Machine-learning estimates, not calculations

Within ML-predicted r2SCAN+rVV10, I4/mcm TiSb2(110) on P4/mmm MnPt(001) is found to have an ideal work of separation of 2.78 J/m^2.
Within ML-predicted r2SCAN+rVV10, fcc Au(110)/rhombohedral CaCO<sub>3</sub>(10-14) (remark: this method failed a lab check: work of separation) is found to have an ideal work of separation of 0.6 J/m^2.
cubic Nb<sub>3</sub>Sn(110)/fcc Au(111) was studied in ML-predicted r2SCAN+rVV10, where its ideal work of separation equals 4.17 J/m^2.
Within ML-predicted r2SCAN+rVV10, cubic HfB<sub>12</sub>(111)/rhombohedral LiPb(01-12) is found to have an ideal work of separation of 1.8 J/m^2.
R-3m CdCN2(01-12) on Fm-3m LiBr(100) was studied in ML-predicted r2SCAN+rVV10, where its ideal work of separation equals 0.37 J/m^2.
Within ML-predicted r2SCAN+rVV10, P6322 Ni3N(0001) on P63/mmc Ta2GaC(0001) is found to have an ideal work of separation of 5.68 J/m^2.
rhombohedral MgTiO<sub>3</sub>(01-12)/rhombohedral MgCN<sub>2</sub>(01-12) was studied in ML-predicted r2SCAN+rVV10, where its ideal work of separation equals 1.01 J/m^2.
cubic HfN(100)/WC-type ZrTe(11-20) was studied in ML-predicted r2SCAN+rVV10, where its ideal work of separation equals 1.63 J/m^2.
Within ML-predicted r2SCAN+rVV10, tetragonal PrOCl(001)/tetragonal CaO<sub>2</sub>(001) is found to have an ideal work of separation of 0.28 J/m^2.
fluorite-type NiSi<sub>2</sub>(111)/X<sub>1</sub>-La<sub>2</sub>SiO<sub>5</sub>(010) was studied in ML-predicted r2SCAN+rVV10 (remark: this method failed a lab check: work of separation), where its ideal work of separation equals 1.16 J/m^2.
Within ML-predicted r2SCAN+rVV10, cubic LaPd<sub>3</sub>(100)/monoclinic Ga<sub>4</sub>GeO<sub>8</sub>(001) (remark: this method failed a lab check: work of separation) is found to have an ideal work of separation of 2.18 J/m^2.
Within ML-predicted r2SCAN+rVV10, cubic CdTe(110)/cubic CrN(100) is found to have an ideal work of separation of 0.54 J/m^2.
Within ML-predicted r2SCAN+rVV10, Fdd2 Au2O3(010) on P63/mmc Na3Sb(10-10) is found to have an ideal work of separation of 2.18 J/m^2.
Within ML-predicted r2SCAN+rVV10, tetragonal CuAl<sub>2</sub>(110)/tetragonal Mo<sub>5</sub>Si<sub>3</sub>(110) is found to have an ideal work of separation of 3.3 J/m^2.
Within ML-predicted r2SCAN+rVV10, a CoAl(110) coating on Ta<sub>2</sub>O<sub>5</sub>(111) (remark: this method failed a lab check: a work of adhesion's change between two substrates) is found to have an ideal work of separation of 1.29 J/m^2.
Pbam Y4C5(110) on Cmcm Al2TiO5(011) was studied in ML-predicted r2SCAN+rVV10 (remark: this method failed a lab check: work of separation), where its ideal work of separation equals 1.15 J/m^2.
Within ML-predicted r2SCAN+rVV10, a Pb(111) coating on N-ended Ta<sub>2</sub>N(0001) (remark: this method has passed no lab check, and failed one on pairs that react) is found to have an ideal work of separation of 0.85 J/m^2.
fcc Pd(100)/orthorhombic BaCl<sub>2</sub>(001) was studied in ML-predicted r2SCAN+rVV10 (remark: this method failed a lab check: work of separation), where its ideal work of separation equals 0.81 J/m^2.
Within ML-predicted r2SCAN+rVV10, cubic ZnSe(110)/tetragonal ZnGeAs<sub>2</sub>(101) is found to have an ideal work of separation of 0.65 J/m^2.
Within ML-predicted r2SCAN+rVV10, cubic BP(100)/tetragonal MgF<sub>2</sub>(100) is found to have an ideal work of separation of 0.46 J/m^2.
hexagonal MoN(10-10)/orthorhombic ZnSb(100) was studied in ML-predicted r2SCAN+rVV10 (remark: this method failed a lab check: work of separation), where its ideal work of separation equals 1.46 J/m^2.
Within ML-predicted r2SCAN+rVV10, orthorhombic CaAg(010)/α-BaCu<sub>2</sub>S<sub>2</sub>(101) (remark: this method failed a lab check: work of separation) is found to have an ideal work of separation of 1.2 J/m^2.
Within ML-predicted r2SCAN+rVV10, cubic SrPd<sub>2</sub>(100)/monoclinic Ba<sub>2</sub>ZnO<sub>3</sub>(001) (remark: this method failed a lab check: work of separation) is found to have an ideal work of separation of 1.34 J/m^2.
Within ML-predicted r2SCAN+rVV10, cubic VN(100)/tetragonal MnIr(112) is found to have an ideal work of separation of 2.79 J/m^2.